Crystal, Space group, Theory, Specific heat cv at 298 K [J g⁻¹ K⁻¹]
SbScIr2O6, R3, ML-r2SCAN+U, 0.297
CaYO3, R3, ML-r2SCAN meta-GGA, 0.585
CaAsO3, P-1, ML-r2SCAN+U, 0.580
Zn3In3Ga3S10, P3m1, ML-r2SCAN+rVV10, 0.400
Rh2(SeO4)3, R-3, ML-r2SCAN meta-GGA, 0.476
LiYP2O7, P21, ML-r2SCAN meta-GGA, 0.656
BaO3, Aea2, ML-r2SCAN+rVV10, 0.420
Ni2Al2Ge2O9, P-3c1, ML-r2SCAN+U, 0.565
CaMgFe2F10, P-1, ML-r2SCAN+U, 0.795
CuInZrSe3, Cmcm, ML-r2SCAN meta-GGA, 0.285
YFeTeO6, P-31c, ML-r2SCAN+U, 0.452
CaAl2V4O12, C2/m, ML-r2SCAN+U, 0.692
ScInTcO6, P-31c, ML-r2SCAN meta-GGA, 0.489
Mn8Mo3WO24, R-3c, ML-r2SCAN+U, 0.516
Nb4V2Ge5, Ibam, ML-r2SCAN meta-GGA, 0.303
As2CuBr3, Pnma, ML-r2SCAN+rVV10, 0.315